1. TiNiPdAl [F-43m]: ML-r2SCAN volume-normalised absorption cross-section of a small spherical particle in water over 400–700 nm 12.4 μm²/μm³
2. Re3CoOs [Cmcm]: ML-r2SCAN volume-normalised absorption cross-section of a small spherical particle in water over 400–700 nm 7.78 μm²/μm³